Surrogate-model predictions

TiSi₂(001) (Fddd)/hexagonal Ho(0001) interface; ML-estimated r2SCAN+rVV10; work of separation 3.07 J/m²